Values estimated by a neural network.

compound & symmetry & method & G [GPa] \\
\hline
H₅BMgCl & Cmc2₁ & ML-r²SCAN+rVV10 & 10 \\
Na2Si2PRuS6 & P2/m & ML-r²SCAN+rVV10 & 20 \\
Si6Te3Se & P1 & ML-r²SCAN & 18 \\
Pa₂Cd₂O₇ & Fd3̄m & ML-r²SCAN & 57 \\